Estimates, from a fitted model

# ML-estimated melting point [K]; ML-estimated formation enthalpy [eV per atom]
V14S5 is 1840 -0.64
RbIF6 is 499 -1.9
Rb2CaO2 is 1232 -2.0
Ta4CoSe8 is 1603 -0.9
Ho2Se3 is 1940 -2.1
Pr26In9Cu8 is 1000 -0.39
Cs9Ho6RhBr30 is 1091 -2.1
Mg5P2 is 1292 -0.49
CdSnSb2 is 679 -0.05
Rb3Ge2 is 839 -0.25
CsKMgI4 is 728 -1.5
hexagonal Ta5Ge3 (P6_3/mcm) is 2418 -0.40
Rb3N is 573 0.08
Rb0.2Cs0.8Cl is 886 -2.3
tetragonal W5Ge3 (I4/mcm) is 2090 0.03
Nd26Ru8Mg9 is 977 -0.24